- Ni4RhZn (space group Cmmm, No. 65): ML-r²SCAN Debye temperature TD 435 K